CsCuHfTe$_3$ (space group Cmcm, #63) by ML-DFT (r2SCAN) -> formation energy per atom -0.94 eV/atom
amorphous Si$_{0.9}$Al$_{0.1}$O$_{1.67}$N$_{0.19}$/Ge by ML-r²SCAN with hybrid band edges (remark: a learned potential made the glass; this method failed a lab check) -> CBM of the insulator relative to the semiconductor 4.21 eV
germanium disulphide (space group Fdd2, #43) by ML-hybrid DFT (HSE06) -> predicted band gap 3.56 eV
amorphous Si68Co32 oxide by ML-r²SCAN with HSE06's shift (remark: a learned potential made the glass; this method failed a lab check) -> predicted E$_g$ (Tauc) 4.58 eV
LiCaV3O9 (space group P-1) by ML-hybrid DFT (HSE06) -> predicted band gap 4.46 eV
Ba0.5Sr0.5ZrO3/SrHf0.5Ti0.5O3 on BaSn0.5Ge0.5O3(001) by an ML model of a dielectric-dependent hybrid with spin–orbit coupling (remark: this method failed a lab check) -> VBM of the first layer relative to the second layer -0.25 eV
cubic ThN(100) contact to hexagonal InN(10-10) by ML-r²SCAN+rVV10 with HSE06 band edges (remark: this method failed a lab check) -> electron Schottky barrier -0.75 eV
Al$_{29}$Ga$_7$La$_{24}$Pt$_3$ (space group P2/m, #10) by ML-DFT (r2SCAN) -> ρ(300 K) 134 uOhm cm
amorphous Al$_{0.4}$Ga$_{0.31}$B$_{0.29}$O$_{0.83}$N$_{0.45}$ by ML-r²SCAN with HSE06's shift (remark: a learned potential made the glass; this method failed a lab check) -> predicted E$_g$ (Tauc) 4.27 eV
WS$_2$ monolayer in contact with NbSe$_2$ by ML-r²SCAN+rVV10 with HSE06 band edges (remark: this method failed a lab check) -> electron Schottky barrier 1.75 eV
LaZn$_5$ on a GaP(110) substrate by ML-DFT (r2SCAN) -> energy per unit interface area 0.34 J m-2
BeHgS$_2$ (space group I-42d, #122), point defect $\mathrm{Be_{i}}$ by ML-hybrid DFT (HSE06) (remark: further charges may be stable) -> charge-state transition level (+1/0) referenced to the VBM 2.29 eV
AlGa$_7$Pd$_8$Y$_8$ (space group Amm2, #38) by ML-DFT (r2SCAN) -> ρ(300 K) 63 uOhm cm
CeS$_4$Th (space group P4/mmm, #123) by ML-r²SCAN+D4 -> shear modulus G 41.1 GPa
amorphous Zr$_{0.56}$Mg$_{0.44}$O$_{0.81}$N$_{0.5}$ by ML-r²SCAN+rVV10 (remark: a learned potential made the glass) -> E$_{form}$ -2.57 eV/atom
B$_6$BaO$_{18}$Sr$_2$Zn$_6$ (space group P-1, #2) by ML-DFT (r2SCAN) -> predicted band gap 3.84 eV
BaPb$_2$Sr$_3$ (space group Pmc2$_1$, #26), point defect $\mathrm{V_{Ba}}$ by ML-r²SCAN+rVV10 with HSE06 band edges (remark: further charges may be stable) -> charge-state transition level (0/-1) referenced to the VBM 0.00 eV
amorphous Si$_{0.91}$P$_{0.09}$O$_{0.56}$N$_{0.99}$ by ML-r²SCAN with HSE06's shift (remark: a learned potential made the glass; this method failed a lab check) -> predicted E$_g$ (Tauc) 4.93 eV
K$_2$Na$_2$Nb$_2$Nd$_4$Te$_{13}$ (space group R3m, #160) by ML-hybrid DFT (HSE06) (remark: 4f levels left out) -> predicted band gap 0.59 eV
amorphous HfO$_2$ covered by Ti$_3$Ga, with 7 interfacial O atoms per nm² by ML-DFT (r2SCAN) (remark: a learned potential made the glass) -> unrelaxed W$_{sep}$ 3.56 J m-2
Mo$_3$O$_{12}$Ta$_2$ (space group Pbcn, #60) by ML-DFT (r2SCAN) -> incompressibility 57 GPa
ω-molybdenum, dilute Ir dopant by ML-DFT (r2SCAN) -> ΔH$_{sol}$ (elemental solute reference) -0.20 eV
amorphous Fe$_{69}$P$_{16}$B$_{15}$ by ML-DFT (r2SCAN) (remark: a learned potential made the glass) -> E$_{form}$ -0.09 eV/atom
amorphous SiO$_2$ covered by AuPb by ML-DFT (r2SCAN) (remark: a learned potential made the glass; this method failed a lab check) -> effective workfunction Φ$_{eff}$ 3.85 eV
OSe$_8$ (space group Pca2$_1$, #29), neutral point defect $\mathrm{V_{O}}$, O-rich by ML-r²SCAN+rVV10 -> defect formation enthalpy ΔH$_f$ 1.42 eV
AgCu2PSe4 (space group I-42m), Br on Se's site by ML-hybrid DFT (HSE06) (remark: further charges may be stable) -> charge-state transition level (0/-1) referenced to the VBM 0.67 eV
N$_4$Ti$_3$Zr (space group Pm-3m, #221), neutral point defect $\mathrm{V_{N}}$, N-rich by ML-DFT (r2SCAN) -> defect formation enthalpy ΔH$_f$ 2.93 eV
Li3SbTe3 (space group R-3) by ML-r²SCAN+rVV10 (remark: without LO-TO splitting) -> top zone-centre optical mode 318 cm^-1
In$_7$N$_8$Th (space group Pbca, #61) by ML-DFT (r2SCAN) -> formation energy per atom -0.24 eV/atom
Ca$_2$PdSi$_3$(001) (space group Pmmm, #47) by ML-DFT (r2SCAN) -> surface energy σ 1.14 J m-2
amorphous Al41Si35Cu15Sr9 oxide by ML-r²SCAN+rVV10 (remark: a learned potential made the glass) -> dens. 3.14 g/cm^3
Ti3Al2 (space group P4/mbm), (210) surface by ML-DFT (r2SCAN) -> surface energy σ 1.99 J m-2